Estimated by a model fitted to DFT

Calculations on a film of bcc Ta(110) on cubic Ta₃Al₂C(110) with ML-estimated r2SCAN+rVV10 yield a work of separation of 4.11 J/m².
Calculations on Pd(111) on InTaO4(010) (wolframite structure) with ML-estimated r2SCAN+rVV10 (remark: this method failed a lab check: a work of adhesion's change between two substrates) yield a work of separation of 1.42 J/m².
Calculations on Ir(111) on ScPO4(100) (zircon structure) with ML-estimated r2SCAN+rVV10 (remark: this method failed a lab check: a work of adhesion's change between two substrates) yield a work of separation of 0.66 J/m².
Calculations on a film of cubic SrMg(110) on fcc Au(110) with ML-estimated r2SCAN+rVV10 yield a work of separation of 2.79 J/m².
With ML-estimated r2SCAN+rVV10, we obtain for a film of cubic GeTe(100) on orthorhombic Sr₂In₂O₅(100) a work of separation of 1.79 J/m².
With ML-estimated r2SCAN+rVV10, we obtain for a film of CsCl-type HoHg(110) on trigonal Sb₂Te(0001) a work of separation of 1.5 J/m².
With ML-estimated r2SCAN+rVV10, we obtain for a film of antifluorite Rh₂P(110) on cubic Cu₃TaS₄(110) (remark: this method failed a lab check: work of separation) a work of separation of 1.28 J/m².
With ML-estimated r2SCAN+rVV10, we obtain for P-3m1 TiS2(0001) on P63/mmc MgMoN2(0001) a work of separation of 2.03 J/m².
With ML-estimated r2SCAN+rVV10, we obtain for a film of hexagonal Ru(0001) on CsCl-type NdZn(110) a work of separation of 3.54 J/m².
Calculations on Pm-3m Ti3AlC(111) on Pnma SrZnO2(100) with ML-estimated r2SCAN+rVV10 (remark: this method failed a lab check: work of separation) yield a work of separation of 2.3 J/m².
Calculations on a film of A15 Nb₃Au(110) on cubic CuCl(110) with ML-estimated r2SCAN+rVV10 (remark: this method failed a lab check: work of separation) yield a work of separation of 2.73 J/m².
With ML-estimated r2SCAN+rVV10, we obtain for a film of fcc Pt(110) on TiSi2-type RuAl₂(111) (remark: this method failed a lab check: work of separation) a work of separation of 5.11 J/m².
With ML-estimated r2SCAN+rVV10, we obtain for a film of fcc Co(100) on orthorhombic Na₂S₅(011) (remark: this method failed a lab check: work of separation) a work of separation of 2.48 J/m².
With ML-estimated r2SCAN+rVV10, we obtain for a film of cubic Pd₃Sn(110) on cubic SiGe(110) (remark: this method failed a lab check: work of separation) a work of separation of 3.05 J/m².
Calculations on a film of cubic VN(100) on cubic Sc₃InN(100) with ML-estimated r2SCAN+rVV10 yield a work of separation of 2.62 J/m².
With ML-estimated r2SCAN+rVV10, we obtain for a film of hexagonal Hf(0001) on orthorhombic Al₂TiO₅(010) (remark: this method failed a lab check: work of separation) a work of separation of 2.41 J/m².
Calculations on a film of tetragonal TiAlN₂(001) [rock salt (100)] on tetragonal ZrAl₃(001) with ML-estimated r2SCAN+rVV10 yield a work of separation of 3.33 J/m².
With ML-estimated r2SCAN+rVV10, we obtain for a film of marcasite-type CuSe₂(010) on rhombohedral ZnSnF₆(011̄2) (remark: this method failed a lab check: work of separation) a work of separation of 0.31 J/m².
With ML-estimated r2SCAN+rVV10, we obtain for a film of orthorhombic ZrTe₅(010) on trigonal Co₂AlSi₂(0001) a work of separation of 0.6 J/m².
With ML-estimated r2SCAN+rVV10, we obtain for a film of orthorhombic Y₄C₅(010) on antifluorite Mg₂Si(110) (remark: this method failed a lab check: work of separation) a work of separation of 1.83 J/m².
With ML-estimated r2SCAN+rVV10, we obtain for Sr(001) on top of HfSiO₄(101) (remark: this method failed a lab check: a work of adhesion's change between two substrates) a work of separation of 1.43 J/m².
Calculations on a film of monoclinic Nb₂Se(001) on cubic ScPt(110) with ML-estimated r2SCAN+rVV10 yield a work of separation of 1.62 J/m².
Calculations on AgMg(110) on top of PdSi(111) with ML-estimated r2SCAN+rVV10 (remark: this method has passed no lab check, and failed one on pairs that react) yield a work of separation of 2.18 J/m².
Calculations on a film of tetragonal Pt₃Ge(101) on cubic LaPb₃(110) with ML-estimated r2SCAN+rVV10 yield a work of separation of 2.31 J/m².